Rough figures, taken from calculations and perturbed at random

At the approximate HSE06 hybrid DFT level, the vacancy-Cl pair (V_Si–Cl_C) in 4H-SiC (space group P6_3mc) shows a transition level above valence band (0/-1) of 1.75 eV.
At the approximate HSE06 hybrid DFT level, the O-O pair (O_i–O_i) in alpha-Al2O3 (remark: O_i–O_i(-4) may not be converged) shows a transition level above valence band (-2/-4) of 4.69 eV.
At the approximate HSE06 hybrid DFT level, the vacancy-Sr pair (V_O–Sr_Zr) in monoclinic ZrO2 (space group P2_1/c) (remark: at or just beyond a band edge in HSE06) shows a transition level above valence band (-2/-3) of 5.12 eV.
According to approximate HSE06 hybrid DFT, the Zn-C pair (Zn_Ga–C_O) in beta-Ga2O3 (remark: the host may rearrange around C_O–Zn_Ga(+5); C_O–Zn_Ga(+5) may not be converged) has a transition level above valence band (+5/+3) of 2.09 eV.
According to approximate HSE06 hybrid DFT, the H-Al pair (H_i–Al_Y) in cubic Y2O3 has a transition level above valence band (+1/-1) of 3.62 eV.
At the approximate HSE06 hybrid DFT level, the W-Mg pair (W_In–Mg_Zn) in ZnGaInO4 (space group P2/m) (an ordered alloy) (remark: Mg_Zn–W_In(+3) may not be converged) shows a transition level above valence band (+3/+2) of 1.63 eV.
According to approximate HSE06 hybrid DFT, the Cu-Hf pair (Cu_i–Hf_Si) in alpha-quartz SiO2 (space group P3_221) has a transition level above valence band (+2/+1) of 1.56 eV.
At the approximate HSE06 hybrid DFT level, the In-Al pair (In_Ge–Al_Ge) in Ge shows a transition level above valence band (-1/-2) of 0.4 eV.
At the approximate HSE06 hybrid DFT level, the Sc-Mg pair (Sc_Ti–Mg_Ti) in tetragonal TiSrO3 (space group I4/mcm) (remark: sensitive to the host's soft mode; the perfect host can distort, which the reference lacks; Mg_Ti–Sc_Ti(-1) has rearranged away from the named sites; the host may rearrange around Mg_Ti–Sc_Ti(-1)) shows a transition level above valence band (-1/-3) of 0.74 eV.
At the approximate HSE06 hybrid DFT level, the vacancy-Ca pair (V_Al–Ca_Al) in AlN (remark: Ca_Al–v_Al(+1) can rearrange into a lower defect; the host may rearrange around Ca_Al–v_Al(+1); the host may rearrange around Ca_Al–v_Al(0); Ca_Al–v_Al can rearrange into a lower defect) shows a transition level above valence band (+1/0) of 1.29 eV.
At the approximate HSE06 hybrid DFT level, the H-vacancy pair (H_i–V_O) in sinoite (Si2N2O) (remark: v_O–H_i(+3) is lower with its parts further apart; the atom fills the vacancy) shows a transition level above valence band (+3/+1) of -0.25 eV.
At the approximate HSE06 hybrid DFT level, Cd on Ga's site next to Ge on Ga's site in wurtzite GaN (space group P63mc) shows a transition level above valence band (+1/0) of 0.28 eV.
According to approximate HSE06 hybrid DFT, the Ti-Si pair (Ti_Hf–Si_Hf) in monoclinic HfO2 (space group P2_1/c) (remark: some electrons of Si_Hf–Ti_Hf(-3) may be the host's own) has a transition level above valence band (-2/-3) of 4.62 eV.
According to approximate HSE06 hybrid DFT, Al on B's site next to N on B's site in h-BN (space group P63/mmc) has a transition level above valence band (+2/+1) of 1.21 eV.
According to approximate HSE06 hybrid DFT, the vacancy-Ga pair (V_Mg–Ga_Mg) in MgO has a transition level above valence band (+1/0) of 0.24 eV.
According to approximate HSE06 hybrid DFT, the Si-N pair (Si_La–N_O) in A-type La2O3 has a transition level above valence band (+3/+2) of 2.07 eV.
According to approximate HSE06 hybrid DFT, the Ti-N pair (Ti_Hf–N_O) in HfSiO4 (space group I4_1/amd) has a transition level above valence band (-1/-2) of 4.84 eV.
According to approximate HSE06 hybrid DFT, P on In's site in zinc-blende InP (space group F-43m) has a transition level above valence band (+1/0) of 1.07 eV.
According to approximate HSE06 hybrid DFT, the H-vacancy pair (H_i–V_Be) in wurtzite BeO (space group P6_3mc) has a transition level above valence band (-1/-3) of 7.41 eV.
According to approximate HSE06 hybrid DFT, a tin–oxygen divacancy (V_Sn–V_O) in tetragonal rutile SnO2 (remark: the host may rearrange around v_O–v_Sn(+1); v_O–v_Sn can rearrange into a lower defect) has a transition level above valence band (+1/-1) of 1.82 eV.
At the approximate HSE06 hybrid DFT level, S on C's site next to Sn on C's site in C (space group Fd-3m) (remark: S_C–Sn_C(0) has rearranged away from the named sites; the host may rearrange around S_C–Sn_C(0); S_C–Sn_C(0) may not be converged; S_C–Sn_C(-1) has rearranged away from the named sites; the host may rearrange around S_C–Sn_C(-1); S_C–Sn_C(-1) may not be converged) shows a transition level above valence band (0/-1) of 4.03 eV.
At the approximate HSE06 hybrid DFT level, Zn on Ga's site next to a vacancy of P in zinc-blende GaP (space group F-43m) shows a transition level above valence band (-1/-2) of 1.81 eV.
At the approximate HSE06 hybrid DFT level, the vacancy-Y pair (V_O–Y_Zr) in ordered Hf0.5Zr0.5O2 (space group Pc) (an ordered alloy) shows a transition level above valence band (0/-1) of 4.91 eV.
According to approximate HSE06 hybrid DFT, the Si-C pair (Si_N–C_N) in β-Si3N4 (remark: the host may rearrange around C_N–Si_N(+2)) has a transition level above valence band (+2/0) of 0.52 eV.